Surrogate-model predictions

estimated r²SCAN+rVV10 gives Ti5Al2C3(0001) (R-3m) on a TaP(103) (I4_1md) substrate a work of separation of 4.22 J m-2.
estimated r²SCAN+rVV10 predicts that TiPtGe(110) (F-43m) on a CsPbF3(110) (Pm-3m) substrate has a work of separation of 1.34 J m-2.
estimated r²SCAN+rVV10 gives Pnma LaScO3(001) on Pm-3m KMgH3(110) a work of separation of 1.93 J m-2.
estimated r²SCAN+rVV10 gives TaSb2(001) (C2/m) on a Hf3Ge2(110) (P4/mbm) substrate a work of separation of 3.68 J m-2.